Wherever a method is named below, the value is a machine-learned estimate of what it would give, not a calculation or measurement. Some random noise has been added.

Method: surrogate HSE06; property: binding energy E$_{b}$ (neutral defects, positive = bound); structure: interstitial C next to interstitial Zn in zinc-blende SiGe (F-43m, an ordered alloy); value: about 1.5 eV.
Q: What is the surrogate HSE06 binding energy (positive if they attract) (between neutral defects) for a pair made of substitutional Cl on the P site and N in an interstitial position (Cl(P)–N(i)) in zinc-blende gallium(III) phosphide? A: 1.76 eV.
Estimated pair binding energy (neutral pair from neutral constituents, positive = bound) for C on S's site next to Hf on Zn's site in zinc-blende ZnS (F-43m) (surrogate HSE06): 4.8 eV.
In surrogate r2SCAN, the relaxed separation energy per unit area associated with the Cu(001)/RuB₂(110) boundary decorated with Cl at 0.86 monolayer coverage (remark: not checked against measurements) is 2.07 J/m².
Evaluating the E_bind (neutral defects, positive if bound) for the aluminum-tantalum pair (Al_Ge–Ta_i) in diamond-cubic germanium with surrogate HSE06 gives 1.5 eV.
Result for P occupying one Si site where CuAl₂ (relaxed from COD 9012196) meets Si(001) (remark: an idealized interface), surrogate r2SCAN level, bulk-to-interface segregation energy: -1.1 eV.
